Estimated by a model fitted to DFT

{"compound": "monoclinic ZrO2", "system": "Mg_Zr substitution next to substitutional Ni on the Zr sublattice", "method": "estimated HSE06", "remark": "shallow levels aren't counted", "thermodynamic charge transition level (-1/-2) from the valence band [eV]": 1.73}